Estimates for ideal, clean interfaces

Crystal & Theory & Remark & Interfacial work of separation [J/m²] \\
\hline
Sb (01$\bar{1}$5) deposited on TaSi$_2$ (10$\bar{1}$1) & ML-r2SCAN+rVV10 & - & 1.49 \\
Cu$_3$Au (111) on a SrO (110) (rock salt structure) substrate & ML-r2SCAN+rVV10 & this method failed a lab check: a work of adhesion's change between two substrates & 1.25 \\
P6/mmm ThNi2(10-11) on Pm-3m HfRu(111) & ML-r2SCAN+rVV10 & - & 4.08 \\
Be(0001) on RuSi(110) (caesium chloride structure) & ML-r2SCAN+rVV10 & this method has passed no lab check, and failed one on pairs that react & 3.18 \\
Pm-3m PrCd(100) on Pbcm CaNb2O4(100) & ML-r2SCAN+rVV10 & this method failed a lab check: work of separation & 1.7 \\
NiSb$_2$ (110) deposited on ZnAs (010) & ML-r2SCAN+rVV10 & this method failed a lab check: work of separation & 1.33 \\
hexagonal C (0001) deposited on La$_2$O$_2$S (01$\bar{1}$1) & ML-r2SCAN+rVV10 & this method failed a lab check: work of separation & 0.3 \\
Rh$_2$P (111) deposited on Sr$_2$PdO$_3$ (101) & ML-r2SCAN+rVV10 & this method failed a lab check: work of separation & 1.15 \\